monolayer HfSe2 on AuIn2(111) by ML-r2SCAN+rVV10 => unrelaxed work of separation W_sep 0.48 J m-2
amorphous titanium lanthanum silicon oxide (Ti0.47La0.31Si0.22O1.845) by ML-r2SCAN+rVV10 (remark: a learned potential made the glass) => material density 4.49 g/cc
film of ZrB12 on 4H-SiC(000-1) by ML-r²SCAN => interface energy 1.38 J m-2
AlxGa1−xAs (x = 0.5625)/GaAs1−xPx (x = 0.0625) heterojunction, coherently strained to (001)-oriented GaAs by ML-HSE06 + SOC (remark: this method failed a lab check) => conduction-band offset (second layer minus the first layer) -0.30 eV
amorphous Se-As-Ti (12 at.% As and 10 at.% Ti, balance Se) by ML-r²SCAN (remark: a learned potential made the glass) => static relative permittivity 11.2
KInSnP2 (R3m) by ML-HSE06 => enthalpy of formation -0.34 eV/atom
Zr4Ti9Bi14O47 (P-1), Ti migration by the vacancy mechanism, charge: 2, path: the easiest by ML-r2SCAN on a learned potential's paths => diffusion barrier 2.79 eV
elemental magnesium (Mg) (Im-3m), Ge in dilute solid solution by ML-r²SCAN => heat of solution ΔH_sol from the pure element -0.24 eV